Neural-network predictions for possibly hypothetical materials:

Crystal	Space group	Case	Theory	Remark	Formation energy (E_F = E_g/2) [eV]
SnSeTe	P3m1	antisite Se on the Te sublattice (SeTe), defect formation energy minimized over growth conditions	ML-r2SCAN+rVV10 with HSE06 band edges	further charges may be stable	0.03